Task: estimate the ML-HSE06+D3 result for Cs2LiAlAs2 (Ibam, #72).
Answer: estimated band-gap energy 1.99 eV

Task: estimate the ML-r2SCAN+rVV10 result for Li2Te4O9 (P-1, #2).
Answer: formation energy from the elements -1.39 eV/atom

Q: What does ML-r²SCAN give for ordered Hf0.875Ti0.125SnO4 (Fmmm, #69)?
A: The bulk modulus K is 216 GPa.

Q: What does ML-r2SCAN, quasi-harmonic to first order give for CaUBi (P4/nmm, #129)?
A: The αV/3 at room temperature (r2SCAN) is 14.1 ×10⁻⁶ K⁻¹.

Task: estimate the ML-r²SCAN result for Sr2MgIn2 (C2/m, #12).
Answer: bulk modulus K 30.4 GPa

Task: estimate the ML-r²SCAN result for amorphous Al67Si24La9 oxide (remark: a learned potential made the glass).
Answer: per-atom formation energy -3.14 eV/atom

Task: estimate the ML-r2SCAN+rVV10 result for amorphous Si8B52N20H20 (2.801 g/cm3) (remark: a learned potential made the glass).
Answer: energy of formation ΔEf -0.16 eV/atom

Q: What does ML-HSE give for BiHg2VO6 (Pnma, #62)?
A: The estimated band-gap energy is 3.35 eV.

Task: estimate the ML-r2SCAN+rVV10 result for bilayer NbOsSe4 (remark: this method failed a lab check).
Answer: interfacial work of separation 0.366 J m-2

Task: estimate the ML-G0W0 with spin-orbit coupling result for YPSe4 (C2/m, #12).
Answer: estimated band-gap energy 2.32 eV

Q: What does ML-r2SCAN+U give for Mn5Sb(PO4)6 (P1, #1) (remark: without LO-TO splitting)?
A: The highest phonon wavenumber at q = 0 (without LO–TO splitting) is 1218 1/cm.

Task: estimate the ML-r2SCAN with HSE06 band edges result for the interface between ZrCr2 and InP(001) (remark: this method failed a lab check).
Answer: ΦBn 0.32 eV